Properties predicted by machine learning for possibly hypothetical materials (not simulated directly)

Within an ML model of a dielectric-dependent hybrid+SOC, the junction between β-Al₀.₇₅In₀.₂₅GaO₃ and β-(Al₀.₇₅In₀.₂₅)₂O₃, pseudomorphic on β-Al₀.₇₅In₀.₅Ga₀.₇₅O₃(010) (remark: this method failed a lab check) is found to have an electron barrier from the first layer into the second of 0.32 eV.
the junction between KSbO₃ and Ba₀.₅Sr₀.₅Zr₀.₇₅Sn₀.₂₅O₃, pseudomorphic on PrScO₃(001) was studied in an ML model of a dielectric-dependent hybrid+SOC (remark: this method failed a lab check), where its electron barrier from the first layer into the second equals 3.95 eV.
Within an ML model of a dielectric-dependent hybrid+SOC, β-Al1.25In0.25Ga0.5O3/β-Al1.5In0.5O3 on β-Al0.5In0.25Ga1.25O3(−201) (remark: this method failed a lab check) is found to have an electron barrier from the first layer into the second of 0.26 eV.
PbTiO3/La0.5Y0.5ScO3 on LaScO3(001) was studied in an ML model of a dielectric-dependent hybrid+SOC (remark: this method failed a lab check), where its electron barrier from the first layer into the second equals 2.81 eV.
the junction between BaSnO₃ and NaTaO₃, pseudomorphic on PrScO₃(001) was studied in an ML model of a dielectric-dependent hybrid+SOC (remark: this method failed a lab check), where its electron barrier from the first layer into the second equals 0.85 eV.
Within an ML model of a dielectric-dependent hybrid+SOC, the junction between β-(Al₀.₆₂₅Ga₀.₃₇₅)₂O₃ and β-Sc₀.₇₅In₀.₂₅LuO₃, pseudomorphic on β-Ga₂O₃(010) (remark: this method failed a lab check) is found to have an electron barrier from the first layer into the second of 0.34 eV.
Within an ML model of a dielectric-dependent hybrid+SOC, β-Al0.25In0.25Ga1.5O3/β-Al1.5In0.25Ga0.25O3 on β-In0.5Ga1.5O3(001) (remark: this method failed a lab check) is found to have an electron barrier from the first layer into the second of 0.77 eV.
Within an ML model of a dielectric-dependent hybrid+SOC, the junction between PbHf₀.₇₅Sn₀.₂₅O₃ and LaScO₃, pseudomorphic on SrSnO₃(001) (remark: this method failed a lab check) is found to have an electron barrier from the first layer into the second of 2.09 eV.